ML estimates for materials that may not exist.

We ran ML-r2SCAN on Ca3GaCu (P21/m) and found that its shear modulus of elasticity is 14 GPa.
We ran ML-r2SCAN+U on FeTi5Cr18O36 (P3) and found that its shear modulus of elasticity is 96 GPa.
We ran ML-r2SCAN+U on murdochite (PbCu<sub>6</sub>O<sub>8</sub>) and found that its shear modulus of elasticity is 40 GPa.
When Ti<sub>3</sub>GaN (#65) is calculated with ML-r2SCAN, the shear modulus of elasticity is 99 GPa.